| compound | space group | case | method | E_surf [J m⁻²] |
|---|---|---|---|---|
| OsSe2Br12 (20-1) | C2/m | - | ML-r2SCAN+rVV10 | 0.14 |
| Fe5CoNi4 | P4/m | (201) surface | ML-DFT (r2SCAN) | 2.45 |